According to ML-DFT-r2SCAN, intermetallic ScMg3Pd2 (Fd-3m, No. 227) has an estimated band gap of 0.0 eV. At the ML-DFT-r2SCAN level, intermetallic PtCaBi2 (P4/mmm, No. 123) shows an estimated band gap of 0.0 eV. At the ML-r2SCAN+rVV10 level, K2RuBr2Cl4 (Fmmm) shows an estimated band gap of 0.4 eV. According to ML-r2SCAN+rVV10, BiSbTe4 (P21/c, No. 14) has an estimated band gap of 0.4 eV.